Learned estimates of DFT results for real and hypothetical materials (not first-principles results):

largely disordered AlIr on amorphous Al2O3
functional: ML-DFT-r2SCAN
remark: a learned potential made the glass; this method failed a lab check
metal gate effective work function: 4.32 eV